Learned estimates of DFT results for materials that may not exist (not first-principles results)

We ran ML-r²SCAN on monoclinic NaAg$_{5}$F$_{6}$ (C2/m) and found that its hole mass is 2.82 m_e. We ran ML-r2SCAN and r2SCAN+rVV10 on rhombohedral AlSiPo (R$\bar{3}$m) and found that its electronic permittivity is 9.0. When TaNi3 on GaN(000-1) is calculated with ML-r²SCAN, the interface energy is 2.05 J/m². We ran ML-r2SCAN+rVV10 with HSE06 band edges on a Rh(001) coating on Al$_{2}$O$_{3}$(0001) (corundum type) and found that its electron barrier is 5.43 eV. We ran ML-HSE06 on the (110) surface of Rb3PS4 (Pmn21) (from the bulk band edges) and found that its ionization energy is 4.77 eV. We ran ML-HSE06 on a Fe₄CeP₁₂(100) slab (Im3̄) (from the bulk band edges) and found that its ionization energy is 5.22 eV. When cubic LiScNiGa (F$\bar{4}$3m) is calculated with ML-r²SCAN, the plasma frequency is 5.27 eV. We ran ML-r²SCAN on S in W at 600 K and found that its free energy of segregation to grain boundaries is -2.93 eV.